Machine-learning estimates, not calculations

wurtzite gallium mononitride [P6₃mc], nearest-neighbor Mo_Ga–S_N pair
functional: ML-predicted HSE
complex binding energy for neutral defects (energy released on pairing): 0.51 eV